A fitted model's guesses for real and hypothetical materials:

tetragonal Pb2ZrTiO6(110) [perovskite (100)]/4H SiC(10-10) / ML-r2SCAN+rVV10 with HSE06 band edges / valence band step from the substrate to the film: -1.3 eV
tetragonal K2HgO2(001)/orthorhombic BiCuS2(001) / ML-r2SCAN+rVV10 with HSE06 band edges / valence band step from the substrate to the film: 0.6 eV
rhombohedral ZnGeO3(0001)/cubic CdSe(110), lattice match 3 / ML-r2SCAN+rVV10 with HSE06 band edges / valence band step from the substrate to the film: -1.6 eV
hexagonal BeO(11-20)/cubic ScPtSb(110), lattice match 2 / ML-r2SCAN+rVV10 with HSE06 band edges / valence band step from the substrate to the film: -5.2 eV
orthorhombic ThS2(011)/tetragonal SrZnF4(001) / ML-r2SCAN+rVV10 with HSE06 band edges / valence band step from the substrate to the film: 4.7 eV
Fm-3m RbCl(110) on P4mm PbTiO3(100) / ML-r2SCAN+rVV10 with HSE06 band edges / valence band step from the substrate to the film: -1.4 eV
Fm-3m SnF3(110) on I4mm BaSrTi2O6(100) [perovskite (110)] / ML-r2SCAN+rVV10 with HSE06 band edges / valence band step from the substrate to the film: 0.2 eV
rhombohedral CaCN2(01-12)/cubic GaSb(100) / ML-r2SCAN+rVV10 with HSE06 band edges / valence band step from the substrate to the film: -2.6 eV
Fm-3m CdO(100) on P21/c Bi2O3(010) / ML-r2SCAN+rVV10 with HSE06 band edges / valence band step from the substrate to the film: -0.1 eV
cubic PbS(100)/tetragonal BaO2(001) / ML-r2SCAN+rVV10 with HSE06 band edges / valence band step from the substrate to the film: 1.6 eV
trigonal PbSb2O6(10-12)/rhombohedral CuInO2(01-12) / ML-r2SCAN+rVV10 with HSE06 band edges / valence band step from the substrate to the film: -1.3 eV
cubic BaSe(100)/orthorhombic Rb2PtS2(011) / ML-r2SCAN+rVV10 with HSE06 band edges / valence band step from the substrate to the film: -0.6 eV